Surrogate-model predictions

Calculations on Pa-3 PdAs2(110) on I-43d Y2C3(110) with ML-estimated r2SCAN+rVV10 yield a work of separation of 2.38 J/m².
Calculations on BaF₂(110) [Fm-3m] on top of B₆P(10-11) [R-3m] with ML-estimated r2SCAN+rVV10 yield a work of separation of 1.6 J/m².
Calculations on a Pt(111)/Y₂SiO₅(001) stack with ML-estimated r2SCAN+rVV10 (remark: this method failed a lab check: a work of adhesion's change between two substrates) yield a work of separation of 1.19 J/m².
With ML-estimated r2SCAN+rVV10, we obtain for Fm-3m Ag(110) on Pbam Ru5Si3(010) a work of separation of 2.88 J/m².
Calculations on Y₅Ge₃(0001) [P6₃/mcm] on top of CuAl₂(110) [I4/mcm] with ML-estimated r2SCAN+rVV10 yield a work of separation of 2.74 J/m².
Calculations on Pm-3n W(100) on Pnma FeB(210) with ML-estimated r2SCAN+rVV10 yield a work of separation of 4.68 J/m².
Calculations on a CuZn(110)/WSi-terminated W₅Si₃(110) stack with ML-estimated r2SCAN+rVV10 (remark: this method has passed no lab check, and failed one on pairs that react) yield a work of separation of 3.6 J/m².
With ML-estimated r2SCAN+rVV10, we obtain for HfTe₂(0001) [P-3m1] on top of SrNbO₃(010) [Pnma] a work of separation of 1.08 J/m².
Calculations on SrHg(100) [Pm-3m] on top of ZrMo₂O₈(001) [C2/c] with ML-estimated r2SCAN+rVV10 (remark: this method failed a lab check: work of separation) yield a work of separation of 2.53 J/m².
Calculations on RuSi(110) [P2₁3] on top of ZnV₂O₆(001) [C2/m] with ML-estimated r2SCAN+rVV10 yield a work of separation of 1.41 J/m².
Calculations on V₅Si₃(101) [I4/mcm] on top of InP(110) [F-43m] with ML-estimated r2SCAN+rVV10 (remark: this method failed a lab check: work of separation) yield a work of separation of 2.61 J/m².
With ML-estimated r2SCAN+rVV10, we obtain for P4/nmm LaOCl(001) on C2/c V2Se9(110) a work of separation of 0.21 J/m².
With ML-estimated r2SCAN+rVV10, we obtain for LuRh₂(110) [Fd-3m] on top of HfMo₂(110) [Fd-3m] a work of separation of 5.71 J/m².
With ML-estimated r2SCAN+rVV10, we obtain for Sn(100) [I4₁/amd] on top of Pd₄S(100) [P-42₁c] a work of separation of 2.82 J/m².
Calculations on a Mo(110)/OsO₂(101) stack with ML-estimated r2SCAN+rVV10 (remark: this method has passed no lab check, and failed one on pairs that react) yield a work of separation of 4.38 J/m².
Calculations on Fm-3m Pt(100) on I-42d AgGaSe2(110) with ML-estimated r2SCAN+rVV10 (remark: this method failed a lab check: work of separation) yield a work of separation of 2.38 J/m².